ML estimates for materials that may not exist (not first-principles results)

With ML-r2SCAN+U, we obtain for the (010) facet of CuMgNiF6 in #15 a surface energy σ of 0.72 J m⁻². Calculations on amorphous Si62Y25Ta13 oxide with an ML model of a learned potential yield a volumetric mass density of 3.67 g/cc. With ML-r²SCAN, we obtain for non-crystalline Ga–La–O–N (36.7 at.% Ga, 5 at.% La, 49.5 at.% O and 8.7 at.% N) (remark: a learned potential made the glass) an estimated electronic band gap taking tail states into account of 2.76 eV. With ML-r²SCAN, we obtain for a stack with a mixed oxide of europium (50%) and phosphorus (50%) between amorphous SiO2 and amorphous HfO2 (remark: a learned potential made the glass; this method failed a lab check; the HfO2 is largely crystalline) a Vt shift of -0.412 V.